Throughout this document, values are a machine-learned model's estimates of what the named functional would produce, not calculations or measurements. Some random noise has been added.

In this work, the interfacial segregation energy (energy at the preferred interface site, taking the semiconductor interior as zero) for a substitutional S atom at the IrGe (MnP type)/Si(111) interface (remark: an idealized interface) at the ML-predicted r2SCAN level is -1.23 eV.
The entry for an interstitial Fe atom at the interface of CuZn (relaxed from COD 9008814) on Ge(111) (remark: an idealized interface) records the ML-predicted r2SCAN best-site segregation energy as about -1.33 eV.
For the interfacial segregation energy (energy at the preferred interface site, taking the semiconductor interior as zero) for a single Fe interstitial at an interface site in the Ni/Si(001) stack (remark: an idealized interface), the ML-predicted r2SCAN value is -2.83 eV.
ML-predicted r2SCAN segregation energy (minimum dopant energy over interface sites minus its energy within the semiconductor) for the W_i defect at the interface of CoSi2 (fluorite type) on Ge(111) (remark: an idealized interface): -4.3 eV.
Property: interfacial segregation energy (energy at the preferred interface site, taking the semiconductor interior as zero); system: an extra Ru atom between lattice sites at the plane of contact between amorphous Sc0.8Y0.2O1.5 and Si(001) (remark: an idealized interface; a learned potential made the glass); ML-predicted r2SCAN value: -0.2 eV.
Evaluating the energy of segregation (dopant at the optimal interface site minus dopant in the semiconductor) for a single Bi atom replacing Si located at the SiGe(110)/Er2Pt boundary (remark: an idealized interface) with ML-predicted r2SCAN gives -1.6 eV.
As for an interstitial Al atom at the buried interface of ErAs-covered Si(001) (remark: an idealized interface), the interfacial segregation energy with ML-predicted r2SCAN comes out at about -4.0 eV.
The ML-predicted r2SCAN data give the segregation energy per dopant atom for one Zn atom in place of a host Si atom at an interface site in the TiAl/SiGe(001) stack (remark: an idealized interface) as -1.25 eV.
Within the ML-predicted r2SCAN approximation, the segregation energy for B occupying one Si site where Pt (fcc) meets Si(111) (remark: an idealized interface) takes the value about -0.45 eV.
